Estimated by a model fitted to DFT

1. LuIr2(100) [Fd-3m]/Mo(111) [Im-3m] junction: surrogate r²SCAN+rVV10 ideal work of separation (W_sep) 4.64 J m⁻²
2. P6/mmm ThIr5(0001) on Fm-3m SnTe(100): surrogate r²SCAN+rVV10 (remark: this method failed a lab check: work of separation) ideal work of separation (W_sep) 2.82 J m⁻²
3. MgH2(100) [P42/mnm]/SiC(110) [F-43m] junction: surrogate r²SCAN+rVV10 ideal work of separation (W_sep) 3.48 J m⁻²
4. LaH2(111) [Fm-3m]/LiGa(111) [Fd-3m] junction: surrogate r²SCAN+rVV10 ideal work of separation (W_sep) 0.91 J m⁻²
5. TaNi3(001) [Pmmn]/Zr2InN(0001) [P63/mmc] junction: surrogate r²SCAN+rVV10 ideal work of separation (W_sep) 4.75 J m⁻²
6. Be(0001) on a B-terminated TiB2(0001) substrate: surrogate r²SCAN+rVV10 (remark: this method has passed no lab check, and failed one on pairs that react) separation work 3.98 J m⁻²
7. ZrAl3(001) [I4/mmm]/Rb2Se(111) [Fm-3m] junction: surrogate r²SCAN+rVV10 (remark: this method failed a lab check: work of separation) ideal work of separation (W_sep) 0.29 J m⁻²
8. Cmcm LaRh(010) on Cmmm Nb5B6(010): surrogate r²SCAN+rVV10 ideal work of separation (W_sep) 2.76 J m⁻²
9. CuAl2(110) [I4/mcm]/AlAs(110) [F-43m] junction: surrogate r²SCAN+rVV10 (remark: this method failed a lab check: work of separation) ideal work of separation (W_sep) 1.15 J m⁻²
10. Pd4S(110) [P-421c]/WC(10-11) [P-6m2] junction: surrogate r²SCAN+rVV10 ideal work of separation (W_sep) 4.33 J m⁻²
11. Pb(001) on MgAl2O4(001) (spinel structure): surrogate r²SCAN+rVV10 (remark: this method failed a lab check: a work of adhesion's change between two substrates) separation work 0.36 J m⁻²
12. HoNiSb(110) [F-43m]/CoF2(100) [P42/mnm] junction: surrogate r²SCAN+rVV10 ideal work of separation (W_sep) 1.54 J m⁻²